Properties predicted by machine learning for possibly hypothetical materials (not first-principles results):

* Sc$_{3}$TiN$_{4}$ [Pm$\bar{3}$m], (100)-oriented surface: an ML model of the study of adsorption in HSE06 (starting from r2SCAN's structures) adsorption energy of S by HSE06 -0.89 eV
* Ba$_{2}$CaAl$_{2}$As$_{4}$ [C2/m], Se substitutional on As: ML-r2SCAN+rVV10 with HSE06 band edges (remark: further charges may be stable) transition level above valence band (+1/0) 0.81 eV
* amorphous Hf38Zr29Sr18Nb15 oxide: ML-r2SCAN (remark: a learned potential made the glass) static dielectric constant 19.2
* Sc$_{4}$BiCoS$_{2}$ [P2/m]: ML-r2SCAN+rVV10 shear modulus 46.2 GPa
* A15 W, dilute Sb impurity: ML-r2SCAN heat of solution from its element 1.92 eV
* GeSbBr8 [Immm], (010) surface: ML-r2SCAN+rVV10 ionization energy 6.93 eV
* Zn$_{3}$Al$_{2}$Se$_{6}$ [R3], As substitutional on Se: ML-r2SCAN+rVV10 with HSE06 band edges (remark: further charges may be stable) transition level above valence band (0/-1) 0.90 eV
* BaMg5Bi4 [P-3m1], Al on Bi's site: ML-r2SCAN+rVV10 with HSE06 band edges (remark: further charges may be stable) transition level above valence band (0/-1) 0.06 eV
* F-terminated diamond(110) with a Zr$_{3}$Cu$_{4}$Si$_{2}$ overlayer: ML-r2SCAN interface energy -3.74 J/m²
* In$_{2}$Mg$_{2}$S$_{5}$ [C2/m]: ML-r2SCAN+rVV10 electron effective mass 0.31 electron masses
* Fr$_{2}$PtSe$_{2}$ [I$\bar{4}$], Se antisite on the Fr site: ML-r2SCAN+rVV10 with HSE06 band edges (remark: further charges may be stable) transition level above valence band (+1/0) 0.43 eV
* TiOs$_{2}$O$_{6}$ [C2/m], (40$\bar{3}$)-oriented surface: ML-r2SCAN surface energy 1.30 J/m²